Learned estimates of DFT results for real and hypothetical materials (not calculations)

Task: estimate the ML-DFT-r2SCAN result for cubic HfY$_7$ (#225).
Answer: estimated bandgap 0.00 eV

Q: What does ML-DFT-r2SCAN give for RuSbAs (P212121)?
A: The high-frequency dielectric constant ε$_∞$ (r2SCAN) is 23.1.

Task: estimate the ML-r2SCAN+rVV10 result for amorphous Si58P23K19 oxide (remark: a learned potential made the glass).
Answer: density 2.27 g/cc

Q: What does ML-DFT-r2SCAN give for tetragonal Ga$_2$MgSiP$_4$ (#82)?
A: The shear modulus is 46.6 GPa.

Task: estimate the ML-r2SCAN+U result for a (111)-oriented surface of monoclinic Fe$_7$Si$_2$O$_{12}$ (#15).
Answer: IP 4.71 eV

Task: estimate the ML-r2SCAN+rVV10 result for lead zirconate (001) grown on magnesium aluminate (100) (remark: this method failed a lab check).
Answer: W$_{sep}$ 2.20 J/m^2

Task: estimate the ML-r2SCAN+rVV10 result for glassy Ga$_{0.52}$P$_{0.19}$Ge$_{0.18}$Sn$_{0.11}$O$_{1.835}$ (remark: a learned potential made the glass).
Answer: elastic modulus 82 GPa

Q: What does ML-DFT-r2SCAN give for amorphous Ca51Lu37P12 oxide (remark: a learned potential made the glass)?
A: The ε(0) is 13.0.

Q: What does ML-r2SCAN+rVV10 give for Cu(001) on Ta2C(0001) (anti-CdI2 structure) (remark: this method failed a lab check)?
A: The W$_{sep}$ is 4.45 J/m^2.

Q: What does ML-DFT-r2SCAN give for a dilute Mn solute in Ga (Fm-3m)?
A: The solution energy relative to the elemental solute is -0.29 eV.

Task: estimate the ML-DFT-r2SCAN result for monoclinic PrSr$_2$AsO$_6$ (#14) (remark: without LO-TO splitting).
Answer: ω$_{max}$(Γ) 728 cm^-1

Task: estimate the ML-DFT-HSE06 result for triclinic Ti$_{14}$H$_{18}$Ag$_2$As$_2$ (#1).
Answer: estimated bandgap 0.00 eV

Task: estimate the ML-DFT-r2SCAN result for the (210) surface of Fe3Cr4Be7Si (Fm-3m).
Answer: γ$_{surf}$ 2.54 J/m^2

Q: What does an ML model of the study of adsorption in HSE06 (starting from r2SCAN's structures) give for a (0001)-oriented surface of hexagonal NbLaGe$_3$ (#194)?
A: The E$_{ads}$ of CO (HSE06) is -1.51 eV.

Q: What does ML-DFT-HSE06 give for Pr2Sn2O7 (Fd-3m) (remark: 4f levels left out)?
A: The estimated bandgap is 4.42 eV.

Q: What does ML-r2SCAN with HSE06 band edges give for AuSn on Si(001), with segregated P (remark: this method failed a lab check)?
A: The n-type Schottky barrier is 0.46 eV.

Task: estimate the ML-r2SCAN+rVV10 result for Pm-3m MgAu(110) on P4/nmm Ba2OTe(001) (remark: this method failed a lab check).
Answer: W$_{sep}$ 0.58 J/m^2

Task: estimate the ML-DFT-PBEsol result for a (10$\bar{1}$1)-oriented surface of hexagonal NiAlSr (#187).
Answer: γ$_{surf}$ 0.82 J/m^2

Q: What does ML-r2SCAN+rVV10 with HSE06 band edges give for the platinum(001)–barium fluoride (111) interface?
A: The n-type Schottky barrier is 4.52 eV.

Task: estimate the ML-r2SCAN+rVV10 result for Ca(111) on WO2(111) (tugarinovite structure) (remark: this method failed a lab check).
Answer: W$_{sep}$ 2.38 J/m^2

Q: What does ML-DFT-r2SCAN give for cubic V$_4$CN$_3$ (#221)?
A: The electrical resistivity at 300 K is 38.1 uOhm cm.

Q: What does ML-DFT-r2SCAN give for orthorhombic Si$_2$TiRh$_3$ (#71)?
A: The estimated bandgap is 0.00 eV.

Task: estimate the ML-DFT-r2SCAN result for hexagonal Zn$_4$Al$_2$Y$_3$Sr$_3$ (#189).
Answer: plasma energy ħω_p 2.47 eV

Q: What does ML-DFT-r2SCAN give for monoclinic TiSc$_4$O$_8$ (#12)?
A: The orientation-averaged linear expansion coefficient α(300 K) is 7.2 ×10⁻⁶ K⁻¹.